Im-3m Nb(100) on Pmc21 InGaN2(110) [wurtzite (10-10)] by ML-r2SCAN+rVV10 with HSE06 band edges (remark: this method failed a lab check) → Schottky barrier Φ<sub>n</sub> -0.27 eV
Ti<sub>3</sub>Au (Pm-3n) by ML-r2SCAN, quasi-harmonic to first order → mean linear thermal expansion coefficient at 300 K from r2SCAN 8.5 ppm/K
amorphous SiLaNbON (15.9 at.% Si, 12.8 at.% La, 10.1 at.% Nb, 30.6 at.% O and 30.6 at.% N) by ML-DFT (r2SCAN) (remark: a learned potential made the glass) → low-frequency dielectric constant 19.5
silicon triboride (SiB<sub>3</sub>) (Imma), Mg<sub>i</sub> center by an ML model of the study of a defect (r2SCAN, against HSE06's band edges) (remark: further charges may be stable) → defect formation energy at mid-gap under the most favorable growth conditions 1.64 eV